Formula & Space group & Theory & Estimated band gap with SOC [eV] \\
\hline
ordered Ba0.5Sr3.5AgSbS3 & P-1 & ML-HSE06 & 1.3 \\
Tl3AlBi2Se6 & C2/m & ML-r²SCAN+rVV10 & 0.3 \\
ordered TiIn0.75Al0.25 & P4/mmm & ML-r2SCAN & 0.0 \\
TlMnScF6 & P312 & ML-r²SCAN+U & 4.2 \\
CsAlW2O8 & R-3m & ML-HSE06 & 6.2 \\
AgGaSn2Br6 & R3 & ML-HSE06 & 2.9 \\
NaLiBaP2O7 & P2_1/c & ML-HSE06 & 7.0 \\
Tl2In4Pb3Br24 & P-1 & ML-r²SCAN+rVV10 & 2.1 \\
Y9Ta2In8Fe4Ge4 & Pmmm & ML-r2SCAN & 0.0 \\
CaTaSi3 & P6_3/mmc & ML-r2SCAN & 0.0 \\
Rb3PbIn3O8 & R-3m & ML-HSE06 & 3.0 \\
MgIn2Se4 & I-4 & ML-HSE06+D3 & 2.3 \\
GaScNiBi & F-43m & ML-HSE06 & 0.0 \\
SrSnBi2 & P4/mmm & ML-r2SCAN & 0.0 \\
Ba2HfIn3Ge2S2 & P2/m & ML-r2SCAN & 0.0 \\
Ca4Se3S & P-43m & ML-HSE06 & 3.9 \\